Estimated by a model fitted to DFT

hexagonal Ti2InN(0001)/MgCu2-type HfMo2(100) interface by estimated r²SCAN+rVV10 -> separation work 4.48 J/m²